However they are worded, all statements below give machine-learned estimates of the named method's results, not calculations or measurements. Some random noise has been added.

For the best-site segregation energy (interface minus semiconductor interior) for a single molybdenum interstitial at the Si (111) face beneath a layer of Zr5Ge3 (Mn5Si3 type) (remark: an idealized interface), the ML-r2SCAN meta-GGA value is -3.0 eV.
The dopant segregation energy for lithium at an interstitial site at the interface between BaGe6 (relaxed from COD 4341768) and Si (110) (remark: an idealized interface), according to ML-r2SCAN meta-GGA, is -1.0 eV.
What does ML-r2SCAN meta-GGA give for the best-site segregation energy of a single carbon interstitial located at the Si (111)/YSb boundary (remark: an idealized interface)? -3.05 eV.
The ML-r2SCAN meta-GGA prediction for the interface segregation energy of an extra molybdenum atom between lattice sites at the Ta2C/Si (001) interface (remark: an idealized interface) is about -3.24 eV.
